Estimated by a model fitted to DFT

Task: estimate the estimated r2SCAN result for Ta_i diffusion in 3C-carborundum (neutral charge state).
Answer: migration barrier 1.74 eV